# Approximate values from a learned model

compound  symmetry  theory  estimated band gap [eV]
BONH2  Cc  ML-DFT-r2SCAN  6.05